# Learned estimates of DFT results for real and hypothetical materials (not first-principles results)

interface of In0.6875Ga0.3125As0.75Sb0.25 with InxAl1−xAs (x = 0.625) (substrate: InAs(110))
functional: ML-HSE06 + spin-orbit coupling
remark: this method failed a lab check
conduction band offset ΔE_c (positive if lower in the first layer): 0.25 eV

interface of InxAl1−xP (x = 0.25) with ZnxMg1−xSe (x = 0.8125) (substrate: GaAs(001))
functional: ML-HSE06 + spin-orbit coupling
remark: this method failed a lab check
conduction band offset ΔE_c (positive if lower in the first layer): 0.10 eV

interface of CdS1−xSex (x = 0.625) with InxAl1−xSb (x = 0.75) (substrate: GaAs0.3125Sb0.6875(001))
functional: ML-HSE06 + spin-orbit coupling
remark: this method failed a lab check
conduction band offset ΔE_c (positive if lower in the first layer): 0.73 eV

interface of InxGa1−xAs (x = 0.3125) with AlAs (substrate: InP(001))
functional: ML-HSE06 + spin-orbit coupling
remark: this method failed a lab check
conduction band offset ΔE_c (positive if lower in the first layer): 0.58 eV

interface of GaAs1−xSbx (x = 0.5) with In0.25Al0.6875Ga0.0625As (substrate: InP(001))
functional: ML-HSE06 + spin-orbit coupling
remark: this method failed a lab check
conduction band offset ΔE_c (positive if lower in the first layer): 0.28 eV

interface of AlxGa1−xAs (x = 0.75) with In0.5Al0.25Ga0.25As0.25P0.75 (substrate: GaAs(001))
functional: ML-HSE06 + spin-orbit coupling
remark: this method failed a lab check
conduction band offset ΔE_c (positive if lower in the first layer): -0.04 eV

interface of GaSb with In0.125Al0.875As0.3125Sb0.6875 (substrate: InAs(001))
functional: ML-HSE06 + spin-orbit coupling
remark: this method failed a lab check
conduction band offset ΔE_c (positive if lower in the first layer): 0.31 eV

interface of In0.125Al0.1875Ga0.6875N with In0.125Al0.375Ga0.5N (substrate: GaN(0001))
functional: ML-HSE06 + spin-orbit coupling
remark: this method failed a lab check
conduction band offset ΔE_c (positive if lower in the first layer): 0.20 eV

interface of GaAs1−xPx (x = 0.5) with InxAl1−xP (x = 0.125) (substrate: GaAs(001))
functional: ML-HSE06 + spin-orbit coupling
remark: this method failed a lab check
conduction band offset ΔE_c (positive if lower in the first layer): -0.46 eV

interface of GaAs1−xSbx (x = 0.9375) with InxAl1−xP (x = 0.8125) (substrate: InAs(110))
functional: ML-HSE06 + spin-orbit coupling
remark: this method failed a lab check
conduction band offset ΔE_c (positive if lower in the first layer): -0.41 eV

interface of InxGa1−xAs (x = 0.875) with ZnSe1−xTex (x = 0.5625) (substrate: In0.25Al0.75Sb(001))
functional: ML-HSE06 + spin-orbit coupling
remark: this method failed a lab check
conduction band offset ΔE_c (positive if lower in the first layer): 1.09 eV

interface of InP with AlAs1−xSbx (x = 0.125) (substrate: Al0.75Ga0.25As(001))
functional: ML-HSE06 + spin-orbit coupling
remark: this method failed a lab check
conduction band offset ΔE_c (positive if lower in the first layer): 0.29 eV